Predictions of a model fitted to DFT for possibly hypothetical materials:

Bi5AsSe4 [I4/mmm, #139] by ML-r2SCAN+rVV10 => ratio of absorption cross-section to particle volume for a small sphere suspended in water at wavelengths of 400 to 700 nm 9.0 μm²/μm³
intermetallic RuSc2Pt2 [Immm, #71] by ML-DFT (r2SCAN) => ratio of absorption cross-section to particle volume for a small sphere suspended in water at wavelengths of 400 to 700 nm 13 μm²/μm³
Y6Mn8Al8Co3Pt3 [R3m] by ML-DFT (r2SCAN) => ratio of absorption cross-section to particle volume for a small sphere suspended in water at wavelengths of 400 to 700 nm 17 μm²/μm³
Ba3Mg3Al6Ag4Au2 [Pm] by ML-DFT (r2SCAN) => ratio of absorption cross-section to particle volume for a small sphere suspended in water at wavelengths of 400 to 700 nm 19 μm²/μm³
intermetallic V6Ni5Pt [Immm, #71] by ML-DFT (r2SCAN) => ratio of absorption cross-section to particle volume for a small sphere suspended in water at wavelengths of 400 to 700 nm 10 μm²/μm³
ZnCu2Ni6SnAu2 [R3m, #160] by ML-DFT (r2SCAN) => ratio of absorption cross-section to particle volume for a small sphere suspended in water at wavelengths of 400 to 700 nm 21 μm²/μm³
Sr2CoSi3Ge4 [P-4m2] by ML-DFT (r2SCAN) => ratio of absorption cross-section to particle volume for a small sphere suspended in water at wavelengths of 400 to 700 nm 12 μm²/μm³
CuTiCo [Pnma] by ML-DFT (r2SCAN) => ratio of absorption cross-section to particle volume for a small sphere suspended in water at wavelengths of 400 to 700 nm 10 μm²/μm³
Fe2Al2Si3 [P-1] by ML-DFT (r2SCAN) => ratio of absorption cross-section to particle volume for a small sphere suspended in water at wavelengths of 400 to 700 nm 7.9 μm²/μm³
niobium nickel carbide Nb3NiC [Cmcm, #63] by ML-DFT (r2SCAN) => ratio of absorption cross-section to particle volume for a small sphere suspended in water at wavelengths of 400 to 700 nm 13 μm²/μm³
intermetallic Ti2AuSn [I4/mmm, #139] by ML-DFT (r2SCAN) => ratio of absorption cross-section to particle volume for a small sphere suspended in water at wavelengths of 400 to 700 nm 14 μm²/μm³
scandium gallium germanide Sc2Ga2Ge3 [Cmcm, #63] by ML-DFT (r2SCAN) => ratio of absorption cross-section to particle volume for a small sphere suspended in water at wavelengths of 400 to 700 nm 11 μm²/μm³
intermetallic Ca6Zn5In [Cmmm, #65] by ML-DFT (r2SCAN) => ratio of absorption cross-section to particle volume for a small sphere suspended in water at wavelengths of 400 to 700 nm 30 μm²/μm³
Hf2V2Te2Os2Ru [F-43m, #216] by ML-r2SCAN+rVV10 => ratio of absorption cross-section to particle volume for a small sphere suspended in water at wavelengths of 400 to 700 nm 8.1 μm²/μm³
intermetallic Sc3Zn6AgPd2 [Pmm2, #25] by ML-DFT (r2SCAN) => ratio of absorption cross-section to particle volume for a small sphere suspended in water at wavelengths of 400 to 700 nm 21 μm²/μm³
Nb2Cu2B [R-3m] by ML-DFT (r2SCAN) => ratio of absorption cross-section to particle volume for a small sphere suspended in water at wavelengths of 400 to 700 nm 12 μm²/μm³
titanium tungsten nitride TiWN3 [Cm, #8] by ML-DFT (r2SCAN) => ratio of absorption cross-section to particle volume for a small sphere suspended in water at wavelengths of 400 to 700 nm 8.3 μm²/μm³
intermetallic Ba2Rh3Al5 [Cmmm, #65] by ML-DFT (r2SCAN) => ratio of absorption cross-section to particle volume for a small sphere suspended in water at wavelengths of 400 to 700 nm 22 μm²/μm³
zinc nickel antimonide Zn8Ni9Sb4 [C2/m, #12] by ML-DFT (r2SCAN) => ratio of absorption cross-section to particle volume for a small sphere suspended in water at wavelengths of 400 to 700 nm 17 μm²/μm³
intermetallic La4IrGa3 [Pmm2, #25] by ML-DFT (r2SCAN) => ratio of absorption cross-section to particle volume for a small sphere suspended in water at wavelengths of 400 to 700 nm 18 μm²/μm³
Sr5In2Ga [Pbam] by ML-DFT (r2SCAN) => ratio of absorption cross-section to particle volume for a small sphere suspended in water at wavelengths of 400 to 700 nm 33 μm²/μm³
Hf7Sc6Ti2N9 [Cmce] by ML-DFT (r2SCAN) => ratio of absorption cross-section to particle volume for a small sphere suspended in water at wavelengths of 400 to 700 nm 21 μm²/μm³
cobalt palladium arsenide CoPd4As12 [Im-3, #204] by ML-DFT (r2SCAN) => ratio of absorption cross-section to particle volume for a small sphere suspended in water at wavelengths of 400 to 700 nm 11 μm²/μm³
intermetallic Sc2HfMo3 [Pmmm, #47] by ML-DFT (r2SCAN) => ratio of absorption cross-section to particle volume for a small sphere suspended in water at wavelengths of 400 to 700 nm 14 μm²/μm³